# Output of a DFT surrogate for real and hypothetical materials (not first-principles results)

ML-DFT-r2SCAN run on Y6WO12 (R-3), (0001) surface finished: predicted forbidden gap width at the crystal surface = 3.37 eV
ML-r2SCAN+rVV10 run on Fm-3m InTe(111)/Im-3m Fe(110) finished: minimum atom–atom distance between film and substrate = 2.63 angstrom
ML-r2SCAN+U run on rhombohedral BeMnF6 (R-3, rhombohedral) finished: splitting between the top valence band and the next same-spin band = 0.004 eV
ML-DFT-r2SCAN run on ScPb3 (Pm-3m) finished: crystal binding energy relative to isolated atoms = 3.23 eV/atom
ML-DFT-r2SCAN run on rhombohedral Mg3KAsO6 (R-3c, rhombohedral), absolute temperature 300 K finished: frequency at 50% cumulative lattice thermal conductivity = 98 1/cm
ML-r2SCAN+rVV10 with HSE06 band edges run on monoclinic ZnMg2S3 (Cc, monoclinic), Li incorporated on the Mg sublattice (Li(Mg)), under the most favorable growth conditions for the defect (remark: further charges may be stable) finished: E_f(q = -1, E_F = E_VBM) = 2.14 eV
ML-DFT-r2SCAN run on CsZn2GeP3 (Ama2), at 300 K finished: κ_lat (c axis) = 3.7 W/m·K
ML-r2SCAN+rVV10 run on orthorhombic PtCs2As2 (Cmcm, orthorhombic) finished: conduction-band effective mass along c = 0.79 m_0